Estimated by a model fitted to DFT

| Crystal | Space group | Case | Functional | Remark | Transition level below conduction band (-2/-3) [eV] |
|---|---|---|---|---|---|
| alpha-Al2O3 | R-3c | C substituting for Al paired with Nb substituting for Al (C_{Al}–Nb_{Al}) | estimated DFT-HSE06 | shallow levels aren't counted | 2.11 |